In place of calculations or measurements, all entries below give a machine-learned model's estimate of what the named method would yield. Some random noise has been added.

System: one lithium atom in an interstitial position at the Ni₃Sn₄/Si(001) interface (remark: an idealized interface); functional: surrogate r²SCAN; interfacial segregation energy: -1.1 eV.
In surrogate HSE, the binding energy of the added interstitial associated with diamond-cubic Ge (No. 227) containing interstitial zirconium attached to a vacancy whose nearest neighbours include four Be (remark: all defects neutral) is 2.6 eV.
We report the surrogate HSE pairing energy (neutral defects, > 0 is attractive) for the As-P pair (As_Zn–P_Se) in zinc-blende ZnSe (F-43m) as 2.8 eV.
The surrogate HSE data give the defect binding energy (pair and separate parts all uncharged, positive means bound) for the C_Te substitutional defect paired with a single hafnium atom replacing Te at nearest-neighbour distance in single-layer MoTe₂ as 1.2 eV.
We report the surrogate HSE binding energy (positive if they attract) (between neutral defects) for a Ba–Pd defect pair (Ba$_{Si}$–Pd$_{i}$) in zinc-blende SiGe (compositionally ordered alloy) as 2.3 eV.
Our surrogate HSE estimate of the binding energy (positive if they attract) (between neutral defects) for an As–Nb defect pair (As_Te–Nb_Zn) in TeZn (F-43m, no. 216) is about 2.31 eV.
Property: segregation energy per dopant atom; system: the Na/Si(001) heterointerface hosting one silver atom in an interstitial position (remark: an idealized interface); surrogate r²SCAN value: -2.43 eV.
Surrogate r²SCAN predicts the work of separation (relaxed, with the impurity staying on whichever surface gives the lower energy) for the Ru(0001)-on-Hf-terminated aluminium diboride-structured HfB₂(0001) interface carrying 1.3e15 carbon atoms per square centimetre (remark: not checked against measurements) to be 3.56 J/m2.
If surrogate r²SCAN is used for an interstitial scandium atom in the interfacial region of YGe/Si(110) (remark: an idealized interface), the resulting segregation energy per dopant atom is about -1.8 eV.
For the relaxed separation energy per unit area for Sn(100) bonded to delafossite-structured PdCoO₂(011̄2) with 13.5 atoms of oxygen per square nanometre in between (remark: not checked against measurements), the surrogate r²SCAN value is 0.8 J/m2.
